KRu4GaAl2Ge(001) surface (space group P4/nmm) by ML-r2SCAN+rVV10 → surface energy 0.16 J/m2
amorphous Al83Mg17 oxide by ML-r2SCAN+rVV10 (remark: a learned potential made the glass) → Young's modulus 150 GPa
IrGe/CdS(10-10) stack by ML-DFT-r2SCAN → interface energy 1.12 J/m²
a-ZrO2 covered by PtAu by ML-DFT-r2SCAN (remark: a learned potential made the glass; this method failed a lab check) → effective work function 5.01 eV
Bi3PtO7(100) surface (space group C2221) by ML-r2SCAN+rVV10 → work function 4.76 eV
BaFe2(As2O7)2 (space group P-1) by ML-r2SCAN+U → hole mass 8.1 m_e
lutetium tantalate (LuTaO4) (space group P2/c), Zr-for-Lu substitution, under the most favorable growth conditions for the defect by ML-r2SCAN with HSE06 band edges (remark: further charges may be stable) → formation energy with Fermi level in mid gap -1.25 eV
LiYTeSe (space group R3m), Te monovacancy by ML-DFT-HSE06 (remark: further charges may be stable) → transition level above valence band (+1/0) 1.70 eV
Zn2ThZrO6 (space group P21/c) by ML-DFT-HSE06 → electronic permittivity 4.18
amorphous Ti10Sb35Se41Te14 by an ML model of a learned potential → density 5.23 g/cm³
SmAgBi2 (space group I4/mmm) by ML-DFT-r2SCAN → bulk modulus 61 GPa
a-Ge22.7B16.4O42.6N18.3 by ML-r2SCAN+rVV10 (remark: a learned potential made the glass) → Young's modulus 66 GPa
CsTa(VO4)2 (space group P-3) by ML-r2SCAN+rVV10 → formation energy -2.78 eV/atom
Co3Cu2NiF15 (space group R-3) by ML-r2SCAN+U+rVV10 → formation energy -2.03 eV/atom
Ga2Si (space group P2/c) by ML-PBEsol+SOC → resistivity at 300 K 14.2 μΩ cm
In0.0625Al0.4375Ga0.5N/GaN grown on AlN(0001) by ML-HSE06+SOC (remark: this method failed a lab check) → electron barrier from the first layer into the second -0.27 eV
Na2CaScP4S12(010) surface (space group Fdd2), from the bulk band edges by ML-r2SCAN+rVV10 → ionization potential 5.90 eV
Sc3Rh2Ga4 (space group C2/m) by ML-DFT-r2SCAN → bulk modulus 112 GPa
Mn5ZnPd3Se3O21 (space group P-4m2) by ML-r2SCAN+U → hole mass 6.6 m_e
ZrTi2Pd (space group Cmcm), (001) surface by ML-RPBE → adsorption energy of OH by RPBE -2.29 eV
SrCa2Y6Si6S24 (space group P212121) by ML-r2SCANh → formation energy -1.72 eV/atom
La12Hf3V3N16 (space group P-62m) by ML-PBEsol+SOC → resistivity at 300 K 92 μΩ cm
CaTh4(PO4)6 (space group P1) by ML-DFT-r2SCAN → electronic permittivity by r2SCAN 3.04
orthorhombic Sb2S3(101)/tetragonal CuGaO2(110) interface by ML-r2SCAN+rVV10 (remark: this method failed a lab check) → work of separation 0.69 J/m²